A fitted model's guesses for possibly hypothetical materials (not calculations)

* Mg6 S16 Sr1 Zn9 [P21/m, monoclinic], S-on-Sr antisite (S_Sr): ML-r2SCAN+rVV10 with HSE06 band edges (remark: further charges may be stable) trap level Et − Ev (0/1+) 0.6 eV